Neural-network predictions (not simulated directly)

Task: estimate the ML-r²SCAN+rVV10 result for Ba2NbS4 [No. 139].
Answer: shear modulus 34 GPa

Task: estimate the ML-r²SCAN result for Er2Cr4Si5 [Ibam].
Answer: shear modulus 96 GPa

Task: estimate the ML-r²SCAN result for Ga4Nb2W [No. 139].
Answer: shear modulus 97 GPa

Q: What does ML-r²SCAN give for HfNiRh4Zn2 [No. 123]?
A: The shear modulus is 85 GPa.